Machine-learning estimates, not calculations

sinoite (disilicon dinitride oxide), Y_Si-Beᵢ
functional: ML-HSE06
E_bind for Y_Si (q = -1) + Beᵢ (q = +2) -> (Y_Si–Beᵢ) (q = +1) (> 0 is attractive): 2.58 eV

gallium nitride, Ca_Ga-Y_Ga
functional: estimated HSE06
E_bind for Ca_Ga (q = -1) + Y_Ga (q = 0) -> (Ca_Ga–Y_Ga) (q = -1) (> 0 is attractive): -0.07 eV

alpha-quartz SiO2 in P3221, C on O's site next to Fe on Si's site
functional: ML-HSE06
E_bind for C_O (q = +2) + Fe_Si (q = +1) -> (C_O–Fe_Si) (q = +3) (> 0 is attractive): 2.83 eV

monoclinic hafnium oxide, W-on-Hf substitution neighboring the vanadium interstitial
functional: ML-estimated HSE06
E_bind for W_Hf (q = -1) + vanadiumᵢ (q = 0) -> (W_Hf–vanadiumᵢ) (q = -1) (> 0 is attractive): 1.18 eV

α-alumina in R-3c, no. 167, Cl_O-Kᵢ
functional: ML-HSE06
E_bind for Cl_O (q = +1) + Kᵢ (q = -1) -> (Cl_O–Kᵢ) (q = 0) (> 0 is attractive): 1.29 eV

magnesium oxide, Li_Mg-Se_O
functional: ML-predicted HSE06
E_bind for Li_Mg (q = -1) + Se_O (q = 0) -> (Li_Mg–Se_O) (q = -1) (> 0 is attractive): 0.37 eV

alpha-quartz GeO2 in P3121, Sb on Ge's site next to interstitial Co
functional: ML-estimated HSE06
E_bind for Fermi energy at the conduction band edge (> 0 is attractive): 1.07 eV

h-boron nitride in P6₃/mmc, no. 194, C_N-Ga_B
functional: ML-HSE06
E_bind for neutral pair from neutral constituents (> 0 is attractive): 0.01 eV